Surrogate-model predictions

[ML-r2SCAN+rVV10] rhombohedral CuInO2(01-12) covered by hexagonal MnBi(10-10) (remark: this method failed a lab check: work of separation): work per unit area to separate the interface into two free surfaces = 1.05 J m-2